Estimates, from a fitted model

# ML-estimated heat of formation [eV per atom]
Nb5S4: -0.99
CuBr1.97Cl0.03: -0.48
As4Cu12O13: -0.89
AuSi: -0.05
CrCuH6O7: -1.13
Eu15Hf6N11: -1.19
Mo0.5Pt2.5: -0.17
Bi3Na: -0.20